Surrogate-model predictions

Crystal, Symmetry, Case, Theory, Result
4H-silicon carbide, -, antimony atom occupying a carbon lattice site next to a selenium atom occupying a silicon lattice site, ML-estimated HSE06, "association energy (neutral defects, isolated defects minus complex) 0.87 eV"
wurtzite AlN, P63mc, Sc on Al's site next to interstitial Li, ML-predicted HSE06, "association energy (neutral defects, isolated defects minus complex) 0.4 eV"
monoclinic HfO2, P21/c, Cd on Hf's site next to N on O's site, surrogate HSE06, "association energy ((Cd_Hf-N_O)[+1] formed from Cd_Hf[−2] + N_O[+3], isolated defects minus complex) 2.67 eV"
gallium nitride, -, beryllium at an interstitial site next to fluorine at an interstitial site, ML-HSE06, "association energy (neutral defects, isolated defects minus complex) 4.14 eV"
IGZO, P2/m, "nitrogen atom occupying an oxygen lattice site next to a silicon atom occupying an oxygen lattice site, ordered alloy", ML-estimated HSE06, "association energy (neutral defects, isolated defects minus complex) 1.35 eV"
HfZrO4, Pc, "Al on Zr's site next to Zn on Zr's site, an ordered alloy", surrogate HSE06, "association energy ((Al_Zr-Zn_Zr)[−5] formed from Al_Zr[−1] + Zn_Zr[−4], isolated defects minus complex) -0.01 eV"
α-quartz silica, P3221, calcium atom occupying a silicon lattice site next to a vacant oxygen site, ML-predicted HSE06, "association energy ((Ca_Si-Va_O)[+2] formed from Ca_Si[0] + Va_O[+2], isolated defects minus complex) 3.63 eV"
monoclinic ZrO2, P21/c, Mo on Zr's site next to Sn on Zr's site, ML-estimated HSE06, "association energy (Fermi energy at the conduction band edge, isolated defects minus complex) -0.27 eV"
theta-alumina, -, sodium atom occupying an aluminum lattice site next to beryllium at an interstitial site, ML-estimated HSE06, "association energy (Fermi energy at the valence band edge, isolated defects minus complex) 0.4 eV"
2H-molybdenum disulfide, -, germanium atom occupying a molybdenum lattice site next to a germanium atom occupying a molybdenum lattice site, ML-predicted HSE06, "association energy ((Ge_Mo-Ge_Mo)[−3] formed from Ge_Mo[−2] + Ge_Mo[−1], isolated defects minus complex) -0.58 eV"
bixbyite indium oxide, -, tungsten atom occupying an indium lattice site next to a vacant oxygen site, ML-HSE06, "association energy (neutral defects, isolated defects minus complex) 0.15 eV"
gallium phosphide, -, beryllium atom occupying a gallium lattice site next to copper at an interstitial site, estimated HSE06, "association energy (neutral defects, isolated defects minus complex) 2.81 eV"
germanium, -, substitutional antimony impurity next to beryllium at an interstitial site, ML-HSE06, "association energy ((Sb_Ge-Be_i)[+1] formed from Sb_Ge[+1] + Be_i[0], isolated defects minus complex) 0.35 eV"
HfSiO4, I41/amd, Ti on Hf's site next to interstitial K, ML-predicted HSE06, "association energy (Fermi energy at mid-gap, isolated defects minus complex) 0.83 eV"
zinc oxide, -, fluorine at an interstitial site next to vanadium at an interstitial site, ML-estimated HSE06, "association energy ((F_i-vanadium_i)[+1] formed from F_i[−1] + vanadium_i[+2], isolated defects minus complex) 1.41 eV"
zinc-blende InP, F-43m, Sn on In's site next to interstitial K, ML-HSE06, "association energy ((Sn_In-K_i)[+2] formed from Sn_In[+1] + K_i[+1], isolated defects minus complex) -0.3 eV"